Estimates, from a fitted model

# ML-estimated forbidden gap [eV]; ML-estimated formation enthalpy [eV/atom]; ML-estimated compression modulus [gigapascals]
CsScAgS3 is 2.0 -1.4 39
SmZn0.9Mn0.1AsO is 1.5 -2.0 90
SnB4Se0.8S6.2 is 2.5 -0.48 38
Tm2Si2NbAgS10 is 2.0 -1.3 56
Rb2Mo3SeO13 (space group P2_1/c) is 3.0 -1.8 35
BaNdGa2O5 is 4.2 -2.9 130
RbPrO2 is 4.4 -2.9 75
ZnCoNO is 1.5 -0.73 140